Surrogate-model predictions

We ran surrogate HSE06 on the Y–W complex (Y<sub>Hf</sub>–W<sub>Hf</sub>) in ferroelectric orthorhombic HfO<sub>2</sub> (remark: shallow levels aren't counted) and found that its donor level (+/0) above E<sub>v</sub> is 3.18 eV. When S on C's site next to Se on C's site in 3C-SiC [F-43m] is calculated with surrogate HSE06 (remark: shallow levels aren't counted), the triple donor level (3+/2+) below E<sub>c</sub> is 0.41 eV.